Bi3 K1 Sr4 in P4/mmm was studied in ML-r2SCAN+rVV10, where its volumetric mass density equals 5.24 g/cm3.
Within ML-r2SCAN+rVV10, Au3 Br1 Cr4 Ge4 Se12 in P1 is found to have a volumetric mass density of 6.25 g/cm3.
La3 Sb1 Te3 in Pm-3m was studied in ML-r2SCAN+rVV10, where its volumetric mass density equals 6.01 g/cm3.
In3 Zn2 in P4/mmm was studied in ML-r2SCAN, where its volumetric mass density equals 7.20 g/cm3.
Cd3Te2Se in Cc was studied in ML-HSE06+D3, where its volumetric mass density equals 5.96 g/cm3.
Bi1 Cs3 In1 Lu3 O9 in P4/mmm was studied in ML-HSE06, where its volumetric mass density equals 7.73 g/cm3.
Within ML-r2SCAN, CsGa3Ca12Nb16O48 in Fm-3 is found to have a volumetric mass density of 5.11 g/cm3.
Be1 Ca1 P4 Si2 in I-4 was studied in ML-r2SCAN, where its volumetric mass density equals 2.42 g/cm3.
Within ML-r2SCAN+U, Li2TlBaCl8 in P-1 is found to have a volumetric mass density of 3.26 g/cm3.
Bi1 O3 Rb1 in C2/m was studied in ML-r2SCAN, where its volumetric mass density equals 6.14 g/cm3.
Within ML-r2SCAN+U, CrTlAs2O7 in P21/c is found to have a volumetric mass density of 5.67 g/cm3.
Within ML-r2SCAN, Cu2 Pd3 Sn1 in P-3m1 is found to have a volumetric mass density of 10.7 g/cm3.
Within ML-r2SCAN, LaMg2Zn9Ni10 in P-6m2 is found to have a volumetric mass density of 7.65 g/cm3.
Gd1 O16 P4 Y3 in Immm was studied in ML-r2SCAN+U, where its volumetric mass density equals 4.46 g/cm3.
Ag4 Ba1 Cd1 Cu1 Mg4 in P-3m1 was studied in ML-r2SCAN, where its volumetric mass density equals 5.78 g/cm3.
Within ML-r2SCAN+rVV10, As4 Fe1 Ge1 Rh1 Sb1 in Cc is found to have a volumetric mass density of 7.19 g/cm3.